Estimates for ideal, clean interfaces

At the ML-r²SCAN+rVV10 level, Pm-3m ScAl3(110) on Fm-3m Pt(110) shows a work of separation of 6.46 J/m². At the ML-r²SCAN+rVV10 level, 4H SiC(10-10) with a NiB(110) overlayer (remark: this method failed a lab check: work of separation) shows a work of separation of 2.98 J/m². According to ML-r²SCAN+rVV10, P212121 Ag2SiO3(001) on P4/mmm K2PdCl4(001) has a work of separation of 0.83 J/m². According to ML-r²SCAN+rVV10, P-6m2 MoP(10-10) on Fd-3m C(111) (remark: this method failed a lab check: work of separation) has a work of separation of 4.66 J/m². At the ML-r²SCAN+rVV10 level, Ag(110) with a PaAs2(001) overlayer shows a work of separation of 1.51 J/m². At the ML-r²SCAN+rVV10 level, hexagonal MoS2(0001) with a PrCd(111) overlayer (remark: this method failed a lab check: work of separation) shows a work of separation of 1.38 J/m². According to ML-r²SCAN+rVV10, Ti2InN(0001) with an YIr2(110) overlayer has a work of separation of 5 J/m². According to ML-r²SCAN+rVV10, RuAl2(101) with a Cu3Ge(001) overlayer (remark: this method failed a lab check: work of separation) has a work of separation of 3.03 J/m². At the ML-r²SCAN+rVV10 level, I4/m Ti4O5(100) on P63mc KSnAs(10-10) (remark: this method failed a lab check: work of separation) shows a work of separation of 0.98 J/m². According to ML-r²SCAN+rVV10, In(001) with a bcc W(100) overlayer has a work of separation of 3.58 J/m². According to ML-r²SCAN+rVV10, PtSe2(0001) with a Po(100) overlayer has a work of separation of 0.51 J/m². According to ML-r²SCAN+rVV10, I4/mmm Ca4P2O(001) on I-42m Cu2CdSnTe4(001) has a work of separation of 0.9 J/m².